## monoclinic Cs₂PaOCl₅ (space group P2₁/c, #14)
ML-HSE06 results
estimated Eg: 4.9 eV

## orthorhombic La₃Si₄B₈Mo₂C (space group Pbam, #55)
ML-HSE06 results
estimated Eg: 0.0 eV

## trigonal Rb₂Na₄Ce₃Sb₃Se₁₂ (space group P3, #143)
ML-HSE06 results
estimated Eg: 2.2 eV

## tetragonal Rb₄ScAg₁₀F₂₂ (rubidium scandium silver fluoride) (space group P4, #75)
ML-HSE06 results
estimated Eg: 0.0 eV

## cubic Pt₂O₂F₃ (space group F4̄3m, #216)
ML-HSE06 results
estimated Eg: 0.0 eV

## triclinic Sr₄Sn₃O₁₀ (strontium tin oxide) (space group P1̄, #2)
ML-HSE06 results
estimated Eg: 3.7 eV

## monoclinic Mg₂Tl₂Cr₂SnSe₁₀ (space group P2₁/m, #11)
ML-HSE06 results
estimated Eg: 0.6 eV

## CH4O2F2 (space group P212121)
ML-HSE06 results
estimated Eg: 8.6 eV